Compound & Symmetry & Method & Remark & Top optical phonon [cm-1] \\
\hline
Sr$_{2}$MgSnGe$_{3}$S$_{11}$ & P$\bar{1}$ & ML-r2SCAN & without LO-TO splitting & 427 \\
trisodium phosphate (Na$_{3}$PO$_{4}$) & P$\bar{4}$3n & ML-r2SCAN & without LO-TO splitting & 1046 \\